SnGaInLa [Fm-3m, cubic], neutral In vacancy defect, In-rich by ML-r²SCAN => defect formation enthalpy ΔH_f 0.63 eV
In₂Ge₃N₄ [P2₁/m, monoclinic], neutral N vacancy defect, N-rich by ML-r²SCAN => defect formation enthalpy ΔH_f 1.11 eV
NbTi₁₀TeC₆ [C2/m, monoclinic], neutral C vacancy defect, C-rich by ML-r²SCAN => defect formation enthalpy ΔH_f 2.62 eV
WLa₆Ba₉SO₂₄ [Cc, monoclinic], neutral O vacancy defect, O-rich by ML-r²SCAN => defect formation enthalpy ΔH_f 3.24 eV
HfCuNa [P4/nmm, tetragonal], neutral Hf vacancy defect, Hf-rich by ML-r²SCAN => defect formation enthalpy ΔH_f 2.13 eV
Os₁₇Ti₆Ge₄Si₃ [I4mm, tetragonal], neutral Os vacancy defect, Os-rich by ML-GGA-PBEsol => defect formation enthalpy ΔH_f 0.35 eV
LaCo2SbAs [P4/nmm], neutral La vacancy, La-rich by ML-r²SCAN => defect formation enthalpy ΔH_f 4.32 eV
Mg₂₃In₆Sb [Fm-3m, cubic], neutral Mg vacancy defect, Mg-rich by ML-r²SCAN => defect formation enthalpy ΔH_f 0.22 eV
Pb₂BaS₃ [C2/m, monoclinic], neutral S vacancy defect, S-rich by ML-r2SCAN+rVV10 => defect formation enthalpy ΔH_f 3.05 eV
Nb₃Sb₂ [Fddd, orthorhombic], neutral Sb vacancy defect, Sb-rich by ML-r²SCAN => defect formation enthalpy ΔH_f 3.14 eV
PtSi [Pnma], neutral Si vacancy, Si-rich by ML-r²SCAN => defect formation enthalpy ΔH_f 0.57 eV
W₂TiCoS₆ [Pmmn, orthorhombic], neutral W vacancy defect, W-rich by ML-r2SCAN+rVV10 => defect formation enthalpy ΔH_f 3.96 eV
InTmBa₂Se₅ [Cmc2₁, orthorhombic], neutral Se vacancy defect, Se-rich by ML-r2SCAN+rVV10 => defect formation enthalpy ΔH_f 2.33 eV
LaAsSe₃ [Pnma, orthorhombic], neutral Se vacancy defect, Se-rich by ML-r2SCAN+rVV10 => defect formation enthalpy ΔH_f 1.41 eV
BaGe2P2 [R-3m], neutral P vacancy, P-rich by ML-r²SCAN => defect formation enthalpy ΔH_f 1.67 eV
Eu3InN [Pm-3m], neutral In vacancy, In-rich by ML-r²SCAN => defect formation enthalpy ΔH_f 2.02 eV
Ga4SbP3 [P63mc], neutral Ga vacancy, Ga-rich by ML-r2SCAN+rVV10 => defect formation enthalpy ΔH_f 2.97 eV
AuSc₃C [Imma, orthorhombic], neutral C vacancy defect, C-rich by ML-r²SCAN => defect formation enthalpy ΔH_f 1.56 eV
Ta₆O [C2/c, monoclinic], neutral Ta vacancy defect, Ta-rich by ML-r²SCAN => defect formation enthalpy ΔH_f 2.94 eV
nickel orthotitanate (Ni₂TiO₄) [P4₃22, tetragonal], neutral O vacancy defect, O-rich by ML-r²SCAN => defect formation enthalpy ΔH_f 4.62 eV
NbTi₈La₇As₇O₁₁ [R3m, rhombohedral], neutral As vacancy defect, As-rich by ML-r²SCAN => defect formation enthalpy ΔH_f 3.50 eV
MgCaAg3 [Cmcm], neutral Ca vacancy, Ca-rich by ML-r²SCAN => defect formation enthalpy ΔH_f 2.25 eV
Ir₂NiO₆ [P321, trigonal], neutral O vacancy defect, O-rich by ML-r²SCAN => defect formation enthalpy ΔH_f 3.24 eV
AuNaCs₂Cl₆ [P2₁2₁2₁, orthorhombic], neutral Na vacancy defect, Na-rich by ML-r2SCAN+rVV10 => defect formation enthalpy ΔH_f 5.23 eV
CsRb3Au2P2 [Pm], neutral P vacancy, P-rich by ML-r2SCAN+rVV10 => defect formation enthalpy ΔH_f 2.54 eV
Ga₂ZnRh₃ [P-3m1, trigonal], neutral Rh vacancy defect, Rh-rich by ML-r²SCAN => defect formation enthalpy ΔH_f 1.46 eV
Pd₃CuSe₄ [P4₂/m, tetragonal], neutral Pd vacancy defect, Pd-rich by ML-r2SCAN+rVV10 => defect formation enthalpy ΔH_f 1.96 eV
Dy₄Nd₆Ra₅S₂₀ [P-1, triclinic], neutral S vacancy defect, S-rich by ML-r2SCAN+rVV10 => defect formation enthalpy ΔH_f 4.42 eV
Ba2CoMoO6 [Fm-3m], neutral Ba vacancy, Ba-rich by ML-r²SCAN => defect formation enthalpy ΔH_f 8.07 eV
Ca10(O2)(AsO4)6 [P-3], neutral Ca vacancy, Ca-rich by ML-r²SCAN => defect formation enthalpy ΔH_f 9.53 eV
AgCdNaGeS₄ [P2₁, monoclinic], neutral Ag vacancy defect, Ag-rich by ML-r²SCAN => defect formation enthalpy ΔH_f 1.18 eV
Rh₄Th₈Si [Fd-3m, cubic], neutral Si vacancy defect, Si-rich by ML-r²SCAN => defect formation enthalpy ΔH_f 2.54 eV